# Properties predicted by machine learning for materials that may not exist

Formula; Space group; Functional; Average interband dielectric loss factor ε″ over the 800–2500 nm band
Ba2SrPd4As3; Pm; ML-r2SCAN+rVV10; 16.3
Ag3Mg9Y; C2/m; ML-r2SCAN; 45.7
Sc8Ge3SeTe4; R-3m; ML-r2SCAN; 6.9
Ga3Pd2Ni2Ge; I4/m; ML-r2SCAN; 32.0
AlHf2As; R-3m; ML-r2SCAN; 29.9
Ta3MgRa3N8; R-3m; ML-r2SCAN; 2.3
ZnAg11Sr; C2/m; ML-r2SCAN; 43.6
Y8PO4S3; R-3m; ML-r2SCAN+rVV10; 26.8
Zn6Ag5HIr3; Pmmm; ML-r2SCAN; 33.1
Rh2Ga7Zn9Ca12; I4/mmm; ML-r2SCAN; 39.4
Zr6Sn2Sb; C2/m; ML-r2SCAN; 35.0
Ca3Ho4GeTe2; P4/mbm; ML-r2SCAN; 17.1